Compound & Symmetry & Case & Method & Formation energy [eV] \\
\hline
Ba$_3$YO$_4$ & C2/m, No. 12 & neutral O vacancy, O-rich & ML-r2SCAN & 6.81 \\
Al3Zn3Cr2SbS12 & Imma & neutral S vacancy, S-rich & ML-r2SCAN & 2.75 \\
FeAl$_2$Ge & Cmcm, No. 63 & neutral Ge vacancy, Ge-rich & ML-r2SCAN & 0.78 \\
Ca$_2$MgWO$_8$ & R3, No. 146 & neutral O vacancy, O-rich & ML-r2SCAN & 0.49 \\
LaOF & P21/c & neutral O vacancy, O-rich & ML-r2SCAN & 6.90 \\
LaTe & Fm-3m, No. 225 & neutral La vacancy, La-rich & ML-r2SCAN & 1.40 \\
Sc$_5$TiRh$_6$ & Immm, No. 71 & neutral Rh vacancy, Rh-rich & ML-r2SCAN & 2.09 \\
TiSb2 & Pnma & neutral Sb vacancy, Sb-rich & ML-r2SCAN & 1.27 \\